According to ML-r²SCAN+U, the (02-21) surface of Mn(CO3)2 in R-3 (from the bulk band edges) has an ionization potential of 8.50 eV.
According to ML-r²SCAN+rVV10, the (010) surface of MgHg3Se4 in Pmn21 (from the bulk band edges) has an ionization potential of 5.85 eV.
At the ML-r2SCAN level, the Lu2MoO5(120) surface in P4/m, no. 83 (from the bulk band edges) shows an ionization potential of 4.97 eV.
At the ML-HSE06 level, the RbYMo2O8(10-1) surface in P2/c, no. 13 (from the bulk band edges) shows an ionization potential of 8.54 eV.
At the ML-HSE06 level, the YInS3(010) surface in Pnma, no. 62 (from the bulk band edges) shows an ionization potential of 6.87 eV.
According to ML-HSE06, the BaZn15S16(101) surface in Pm, no. 6 (from the bulk band edges) has an ionization potential of 6.37 eV.
At the ML-HSE06 level, the 2H delafossite silver aluminium oxide(10-11) surface (from the bulk band edges) shows an ionization potential of 5.20 eV.
At the ML-HSE06 level, the TbSb3S6(100) surface in P21/m, no. 11 (from the bulk band edges) (remark: 4f levels left out) shows an ionization potential of 5.34 eV.
According to ML-r2SCAN, the Sr2ZnO3(110) surface in Immm, no. 71 (from the bulk band edges) has an ionization potential of 3.99 eV.
At the ML-r²SCAN+rVV10 level, the Mn9As2Se6(100) surface in Pmm2, no. 25 (from the bulk band edges) shows an ionization potential of 4.99 eV.
At the ML-r²SCAN+rVV10 level, the ordered Cs2Rb0.5Na0.5As(10-14) surface in P-6m2, no. 187 (from the bulk band edges) shows an ionization potential of 1.82 eV.
At the ML-r²SCAN+rVV10 level, the hydrogen iodate(101) surface in P212121, no. 19 (from the bulk band edges) shows an ionization potential of 7.48 eV.